Rough figures, taken from calculations and perturbed at random

Sc2O3 [Ia-3], Hf migration by the interstitial mechanism, bixbyite, charge +4 by approximate r2SCAN meta-GGA (remark: In r2SCAN another form that isn't compact lies up to 0.1 eV below the one that the barrier counts from) => migration energy (E_m) for three-dimensional transport 2.57 eV
ordered Hf0.5Zr0.5O2 [Pc, No. 7], C–W defect pair (C_O–W_Hf), an ordered alloy by approximate HSE06 hybrid DFT (remark: the host may rearrange around C_O–W_Hf(+8); C_O–W_Hf(+8) may not be converged; the host may rearrange around C_O(+6); C_O(+6) may not be converged) => binding energy of the complex for Fermi level at the host's own trapped hole's level (positive if bound) -1.22 eV
2H-MoS2, P–vacancy defect pair (P_S–V_Mo) by approximate HSE06 hybrid DFT (remark: P_S–v_Mo(0) can rearrange into a lower defect; P_S–v_Mo(-1) can rearrange into a lower defect; P_S–v_Mo can rearrange into a lower defect) => charge-state transition level (0/-) under the CBM 1.21 eV
θ-Al2O3 [C2/m, No. 12], migration of the Ga interstitial, +3 charge state by approximate r2SCAN meta-GGA => ΔE_m ([0 1 0] direction) 1 eV
α-quartz SiO2 [P3_221, No. 154], N–S defect pair (N_O–S_O) by approximate HSE06 hybrid DFT (remark: the host may rearrange around N_O–S_O(+3); N_O–S_O(+3) may not be converged; S_O(+2) may not be converged; the host may rearrange around S_O(+2)) => binding energy of the complex for Fermi level at the valence band maximum (positive if bound) 1.83 eV
beta-Ga2O3 [C2/m, No. 12], S–Ga defect pair (S_O–Ga_i) by approximate HSE06 hybrid DFT (remark: S_O–Ga_i(+3) may not be converged) => charge-state transition level (3+/+) referenced to the VBM 3.22 eV
wurtzite BeO [P63mc], vacancy of O next to a vacancy of O by approximate HSE06 hybrid DFT => binding energy of the complex for neutral pair from neutral constituents (positive if bound) 0.34 eV
wurtzite GaN [P6_3mc, No. 186], migration of the Cl interstitial, -1 charge state by approximate r2SCAN meta-GGA => energy barrier for migration within the (0 0 1) plane 1.26 eV
c-Si, Bi-vacancy complex (Bi_Si–V_Si) by approximate HSE06 hybrid DFT => binding energy of the complex for Bi_Si^{•} + V_Si′ ⇌ (Bi_Si-V_Si)^{×} (positive if bound) 1.85 eV
monoclinic HfO2 [P2_1/c, No. 14], diffusion of O-site C via O vacancies, neutral by approximate r2SCAN meta-GGA => ΔE_m ([0 1 0] direction) 2.68 eV
bixbyite Y2O3, Hf–vacancy defect pair (Hf_Y–V_Y) by approximate HSE06 hybrid DFT (remark: the host may rearrange around Hf_Y–v_Y(+2); the host may rearrange around v_Y(+1)) => binding energy of the complex for Hf_Y^{•} + V_Y^{•} ⇌ (Hf_Y-V_Y)^{••} (positive if bound) -0.22 eV
HfSiO4 [I4_1/amd, No. 141], F–P defect pair (F_O–P_Si) by approximate HSE06 hybrid DFT => charge-state transition level (2+/0) referenced to the VBM 4.24 eV
zinc-blende AlAs [F-43m], Be on Al's site next to C on As's site by approximate HSE06 hybrid DFT => binding energy of the complex for Be_Al′ + C_As′ ⇌ (Be_Al-C_As)′′ (positive if bound) -1.01 eV
diamond-cubic C [Fd-3m, No. 227], migration of the Hf interstitial, neutral by approximate r2SCAN meta-GGA => migration energy (E_m) for three-dimensional transport 3.25 eV
zinc-blende ZnS [F-43m, No. 216], migration of the Co interstitial, +2 charge state, unpaired electrons: 3 by approximate r2SCAN meta-GGA => migration energy (E_m) for three-dimensional transport 0.94 eV
bixbyite In2O3 [Ia-3], F on O's site next to Mo on In's site by approximate HSE06 hybrid DFT => binding energy of the complex for F_O^{•} + Mo_In^{•} ⇌ (F_O-Mo_In)^{••} (positive if bound) -0.17 eV
2H-AlN, Ca–S defect pair (Ca_Al–S_N) by approximate HSE06 hybrid DFT => charge-state transition level (+/0) referenced to the VBM 0.77 eV
cubic InP [F-43m, No. 216], Cd–S defect pair (Cd_In–S_P) by approximate HSE06 hybrid DFT => binding energy of the complex for Fermi level in the middle of the gap (positive if bound) 1.12 eV
orthorhombic YF3 [Pnma, No. 62], migration of the Ge interstitial, neutral by approximate HSE06 hybrid DFT => ΔE_m ([0 1 0] direction) 0.44 eV
4H-SiC [P63mc], C on Si's site next to interstitial N by approximate HSE06 hybrid DFT (remark: the host may rearrange around C_Si–N_i(+3); C_Si–N_i can rearrange into a lower defect; N_i can rearrange into a lower defect) => binding energy of the complex for C_Si^{×} + N_i^{••} + h⁺ ⇌ (C_Si-N_i)^{•••} (positive if bound) 4.13 eV
A-La2O3, N–Si defect pair (N_O–Si_La) by approximate HSE06 hybrid DFT => binding energy of the complex for N_O′ + Si_La^{•} ⇌ (N_O-Si_La)^{×} (positive if bound) 0.75 eV
rhombohedral LaAlO3 [R-3c, No. 167], migration of the F interstitial, +1 charge state by approximate r2SCAN meta-GGA (remark: r2SCAN's barrier changed by +0.34 eV from the smaller supercell to the larger, so it may not be converged in the cell's size; At the highest saddle the closed shell isn't the lowest electronic state) => energy barrier for migration within the (0 0 1) plane 2.21 eV
zinc-blende GaAs [F-43m], Ga on As's site next to S on As's site by approximate HSE06 hybrid DFT => binding energy of the complex for Ga_As^{×} + S_As^{•} ⇌ (Ga_As-S_As)^{•} (positive if bound) -0.37 eV
wurtzite ZnO, N–H defect pair (N_O–H_i) by approximate HSE06 hybrid DFT => binding energy of the complex for neutral pair from neutral constituents (positive if bound) 2.45 eV